In0.3125Ga0.6875As0.6875P0.3125/AlAs0.6875P0.3125 on GaAs(001) / ML-HSE06 + SOC (remark: this method failed a lab check) / valence band offset of In0.3125Ga0.6875As0.6875P0.3125 with respect to AlAs0.6875P0.3125: 0.63 eV
Fe3Nb7S16 (space group Pmmm, no. 47) / ML-r2SCAN+rVV10 / G-modulus: 43.5 GPa
Ba2Pt4BiSb3 (space group P-4m2) / ML-r2SCAN, from the Fermi surface / mean free-carrier plasma frequency ωpl: 3.99 eV
Ca5ScTiZnFeO11 (space group P-1) / ML-r2SCAN+U / K0: 144 GPa
TiCu2Se3 (space group P21/m, no. 11) / ML-r2SCAN+rVV10 / estimated VBM–CBM gap: 0.22 eV
Al2Si3Ru2Pt9 (space group F-43m, no. 216) / ML-r2SCAN+rVV10 / estimated VBM–CBM gap: 0.00 eV
Fr3BF6 (space group Cmc21, no. 36) / ML-DFT (r2SCAN) / ΔEf: -3.11 eV per atom
Na2TiO2(OH)2·5H2O (space group P21, no. 4) / ML-r2SCAN+rVV10 / G-modulus: 14.3 GPa
BaFe2Si2 (space group I4/mmm) / ML-DFT (r2SCAN) / plasma energy ħω_p: 1.53 eV
Pt5Ga3/CdZnTe2(001) metal-semiconductor junction / ML-DFT (r2SCAN) / interfacial energy: 0.73 J/m²
LaAlxIn1−xO3 (x = 0.5)/CaSnO3 heterostructure, coherently strained to (001)-oriented SrSnO3 / an ML model of a dielectric-dependent hybrid + SOC (remark: this method failed a lab check) / conduction band offset of CaSnO3 with respect to LaAl0.5In0.5O3: -2.21 eV
Zn4HgTe5 (space group R3m, no. 160) / ML-r2SCAN and r2SCAN+rVV10 / electronic dielectric constant: 8.7
Pt in W at 600 K / ML-DFT (r2SCAN) / Gibbs free energy of grain boundary segregation: -1.75 eV
ReB2/InAlAs2(110) metal-semiconductor junction / ML-DFT (r2SCAN) / interfacial energy: 2.70 J/m²
SnHgNa2Te2Se2 (space group P-1, no. 2) / ML-r2SCAN+rVV10 / effective mass (holes): 0.81 mₑ
SnZn2SiN4 (space group Pmn21, no. 31), C substitutional on N (C_N) / ML-DD-RSH-CAM (remark: further charges may be stable) / ε(0/-1) − Ev: 1.72 eV